Machine-learning estimates, not calculations

compound & symmetry & case & theory & remark & result \\
\hline
wurtzite GaN & P63mc & P substituting for N in the first coordination shell of substitutional Mn on the Ga site & ML-HSE06 & - & binding energy (positive if they attract) (Mn_Ga(0) + P_N(0) → Mn_Ga–P_N(0)) 0.64 eV \\
wurtzite AlN & P63mc & complex of Cl at a site normally held by N and an extra N atom between lattice sites at nearest-neighbour separation & estimated HSE06 & shallow levels aren't counted & +2/+1 level relative to the VBM 0.53 eV \\